# Approximate values from a learned model for known or invented materials (not calculations)

We ran ML-HSE06+SOC on In0.5Ga0.5As0.9375Sb0.0625/Al0.3125Ga0.6875Sb on InAs(001) (remark: this method failed a lab check) and found that its hole barrier from the first layer into the second layer is -0.3 eV.

We ran ML-HSE06+SOC on an In<sub>0.375</sub>Ga<sub>0.625</sub>As<sub>0.8125</sub>Sb<sub>0.1875</sub>/In<sub>0.4375</sub>Al<sub>0.5625</sub>As<sub>0.5</sub>Sb<sub>0.5</sub> heterostructure, strained to GaSb (001) (remark: this method failed a lab check) and found that its hole barrier from the first layer into the second layer is 0.2 eV.

We ran ML-HSE06+SOC on an In<sub>0.5625</sub>Al<sub>0.4375</sub>As<sub>0.6875</sub>Sb<sub>0.3125</sub>/GaAs<sub>0.25</sub>Sb<sub>0.75</sub> heterostructure, strained to In<sub>0.25</sub>Ga<sub>0.75</sub>Sb (001) (remark: this method failed a lab check) and found that its hole barrier from the first layer into the second layer is -0.4 eV.

We ran ML-HSE06+SOC on a Zn<sub>0.1875</sub>Cd<sub>0.8125</sub>Se/In<sub>0.375</sub>Ga<sub>0.625</sub>Sb heterostructure, strained to GaSb (001) (remark: this method failed a lab check) and found that its hole barrier from the first layer into the second layer is -1.5 eV.

When a Hg<sub>0.6875</sub>Cd<sub>0.3125</sub>S/In<sub>0.5625</sub>Al<sub>0.4375</sub>As heterostructure, strained to InAs (001) is calculated with ML-HSE06+SOC (remark: this method failed a lab check), the hole barrier from the first layer into the second layer is -0.4 eV.

We ran ML-HSE06+SOC on a GaP/In<sub>0.125</sub>Al<sub>0.1875</sub>Ga<sub>0.6875</sub>As heterostructure, strained to GaAs<sub>0.125</sub>P<sub>0.875</sub> (001) (remark: this method failed a lab check) and found that its hole barrier from the first layer into the second layer is -0.6 eV.

When an In<sub>0.125</sub>Ga<sub>0.875</sub>As/In<sub>0.4375</sub>Al<sub>0.4375</sub>Ga<sub>0.125</sub>As heterostructure, strained to AlAs (001) is calculated with ML-HSE06+SOC (remark: this method failed a lab check), the hole barrier from the first layer into the second layer is 0.1 eV.

We ran ML-HSE06+SOC on a Si<sub>0.5625</sub>Ge<sub>0.4375</sub>/Al<sub>0.6875</sub>Ga<sub>0.3125</sub>As heterostructure, strained to In<sub>0.1875</sub>Al<sub>0.8125</sub>As (001) (remark: this method failed a lab check) and found that its hole barrier from the first layer into the second layer is 0.6 eV.